# Neural-network predictions for materials that may not exist (not first-principles results)

[ML-r2SCAN meta-GGA] AuRh on amorphous ZrO2 (remark: a learned potential made the glass): unrelaxed interfacial separation energy per unit area = 0.87 J/m²
[ML-r2SCAN meta-GGA] Ti3In on amorphous HfO2 (remark: a learned potential made the glass): unrelaxed interfacial separation energy per unit area = 2.86 J/m²